Surrogate-model predictions

ML-HSE06 gives Ag on Zr's site next to Ga on Hf's site in HfZrO4 (space group Pc) (an ordered alloy) a binding energy (positive if they attract) (Fermi level at the host's own trapped hole's level) of 0.7 eV.
estimated HSE06 gives S on a lattice site paired with interstitial Na in silicon a binding energy (positive if they attract) (S_Si(0) + Na_i(+1) → S_Si–Na_i(+1)) of 0.68 eV.
estimated HSE06 predicts that As on the O site paired with W on the Hf site in ferroelectric orthorhombic hafnia has a binding energy (positive if they attract) (between neutral defects) of 2.25 eV.
surrogate HSE06 gives B on the Si site paired with Ge on the C site in 3C-silicon carbide (space group F-43m) (remark: shallow levels aren't counted) a transition level above valence band (+1/0) of 0.49 eV.
surrogate HSE06 predicts that Al on the Cu site paired with Fe on the Cu site in cuprite (copper(I) oxide) (remark: shallow levels aren't counted) has a transition level above valence band (+1/0) of 1.52 eV.
estimated HSE06 predicts that Br on the O site paired with a native O interstitial in alpha-quartz silica has a binding energy (positive if they attract) (Br_O(+1) + O_i(-1) → Br_O–O_i(0)) of 2.52 eV.
ML-predicted HSE06 gives P on C's site next to interstitial N in C (space group Fd-3m) a binding energy (positive if they attract) (between neutral defects) of 3.33 eV.
ML-estimated r2SCAN gives Ta migration by the interstitial mechanism in MoS2 (space group P63/mmc) (bulk 2H, charge +1) a migration barrier of 1.45 eV.
ML-estimated HSE06 predicts that B on the Ga site paired with La on the Ga site in gallium nitride (remark: shallow levels aren't counted) has a transition level above valence band (+1/0) of 0.52 eV.
surrogate HSE06 gives F migration by the vacancy mechanism in TiO2 (space group I41/amd) (anatase, on O's site, paired with a vacancy of O, charge +3) a migration barrier of 1.31 eV.
estimated HSE06 gives Mg on the Ga site paired with interstitial Cr in gallium arsenide (remark: shallow levels aren't counted) a transition level above valence band (0/-1) of 1.35 eV.
ML-HSE06 predicts that Be on the Zr site paired with Ga on the Zr site in monoclinic zirconium dioxide (remark: shallow levels aren't counted) has a transition level below conduction band (0/-1) of 4.2 eV.
ML-estimated HSE06 predicts that Pd migration by the interstitial mechanism in Ga2O3 (space group C2/m) (β-phase, charge 0) has a migration barrier of 0.36 eV.
surrogate HSE06 gives Ti on the Ga site paired with the Ga vacancy in CuAu-I ordered In0.5Ga0.5As (space group P-4m2) (chemically ordered alloy) a binding energy (positive if they attract) (Ti_Ga(+1) + v_Ga(-3) → Ti_Ga–v_Ga(-2)) of 0.93 eV.
ML-HSE06 gives interstitial Cr paired with interstitial Mn in hexagonal boron nitride a binding energy (positive if they attract) (Cr_i(+1) + Mn_i(0) → Cr_i–Mn_i(+1)) of 1.68 eV.
ML-estimated HSE06 gives Mo on Si's site next to interstitial Na in ZrSiO4 (space group I41/amd) a binding energy (positive if they attract) (Mo_Si(+1) + Na_i(+1) → Mo_Si–Na_i(+2)) of -0.15 eV.
ML-HSE06 gives Li on the Mg site paired with Zn on the Mg site in magnesium oxide (remark: shallow levels aren't counted) a transition level above valence band (0/-1) of 1.45 eV.
ML-predicted HSE06 gives Al on Ge's site next to Cl on O's site in alpha-quartz GeO2 (space group P3121) a binding energy (positive if they attract) (Al_Ge(-1) + Cl_O(+1) → Al_Ge–Cl_O(0)) of 1.37 eV.
ML-HSE06 gives Na on Si's site next to Sn on Hf's site in HfSiO4 (space group I41/amd) (remark: shallow levels aren't counted) a transition level above valence band (+2/+1) of 0.39 eV.
ML-HSE06 predicts that Be on the Ga site paired with Lu on the Zn site in IGZO (space group P2/m) (chemically ordered alloy) (remark: shallow levels aren't counted) has a transition level above valence band (+1/0) of 0.44 eV.
ML-predicted HSE06 predicts that Cl on the F site paired with Hf on the Ca site in fluorite calcium fluoride has a binding energy (positive if they attract) (between neutral defects) of 0.75 eV.
ML-HSE06 predicts that Ge on the In site paired with Ge on the In site in indium phosphide has a binding energy (positive if they attract) (between neutral defects) of -0.35 eV.
ML-HSE06 gives vanadium interstitial migration in germanium (q=0) a migration barrier of 0.92 eV.
estimated HSE06 gives Li on the Cd site paired with interstitial Fe in cadmium telluride a binding energy (positive if they attract) (Fermi level at the valence band's top) of 0.88 eV.